Output of a DFT surrogate for known or invented materials (not first-principles results).

Calculations on ordered Hf2.5Zr2.5Ge6 in Cmmm, #65 with ML-r2SCAN meta-GGA yield a reflectivity at 550 nm of 52 %.